Q: What does ML-r2SCAN+rVV10 with HSE06 band edges give for trigonal CaMg$_2$N$_2$(0001) on top of cubic GaP(110)?
A: The valence band lineup (CaMg$_2$N$_2$ measured from GaP) is 0.3 eV.

Q: What does ML-r2SCAN+rVV10 with HSE06 band edges give for half-Heusler LiAlGe(100) on top of cubic CrN(100)?
A: The valence band lineup (LiAlGe measured from CrN) is 1.2 eV.

Task: estimate the ML-r2SCAN+rVV10 with HSE06 band edges result for cubic InP(110) on top of orthorhombic Y$_3$TaO$_7$(110).
Answer: valence band lineup (InP measured from Y$_3$TaO$_7$) 2.3 eV

Task: estimate the ML-r2SCAN+rVV10 with HSE06 band edges result for cubic NaBr(110) on top of tetragonal ZrO$_2$(001).
Answer: valence band lineup (NaBr measured from ZrO$_2$) 1.2 eV

Task: estimate the ML-r2SCAN+rVV10 with HSE06 band edges result for cubic AlSb(110) on top of cubic GaN(111)A, lattice match 2.
Answer: valence band lineup (AlSb measured from GaN) 1.9 eV

Task: estimate the ML-r2SCAN+rVV10 with HSE06 band edges result for Pnma Sr2Sn(100) on P63mc AlN(10-10).
Answer: valence band lineup (Sr$_2$Sn measured from AlN) 3.2 eV

Task: estimate the ML-r2SCAN+rVV10 with HSE06 band edges result for rhombohedral CdCl$_2$(0001) on top of orthorhombic Sr$_2$Si(010).
Answer: valence band lineup (CdCl$_2$ measured from Sr$_2$Si) -4.5 eV

Q: What does ML-r2SCAN+rVV10 with HSE06 band edges give for cubic Ca$_3$SnO(110) on top of SiO$_2$(100) [I$\bar{4}$2d]?
A: The valence band lineup (Ca$_3$SnO measured from SiO$_2$) is 6.1 eV.